Note: every value here is a machine-learned estimate of the named method's result; none was calculated or measured. Some random noise has been added.

When the S-Mn pair (S<sub>Si</sub>–Mn<sub>Ge</sub>) in zinc-blende SiGe (#216, ordered alloy structure) is treated with ML-HSE06, the binding energy for neutral defects (energy cost of separating the pair) is about 2.1 eV.
Question: For Co substituting for Ge complexed with Li substituting for Si in zinc-blende Si0.5Ge0.5 (ordered alloy phase), what is the binding energy (positive if they attract) (between neutral defects) in ML-HSE06? Answer: about 1.1 eV.
The binding energy of the complex for neutral pair from neutral constituents (energy cost of separating the pair) obtained with ML-HSE06 for Br_{Si}-Cd_{Ge} in zinc-blende SiGe (ordered alloy structure) is 2.3 eV.
Note on the Bi_Si–Cr_i complex in zincblende Si0.5Ge0.5 (an ordered alloy): pair binding energy for neutral pair from neutral constituents (energy released on pairing) with ML-HSE06 is about 0.1 eV.
The ML-HSE06 prediction for the total cluster binding energy of a dopant-vacancy complex of composition PZn2V in diamond-cubic Ge (Fd-3m) (remark: all defects neutral) is 3.51 eV.
If ML-HSE06 is used for substitutional silver next to vanadium at an interstitial site in diamond cubic silicon (#227), the resulting binding energy (positive if they attract) (between neutral defects) is about 2.1 eV.
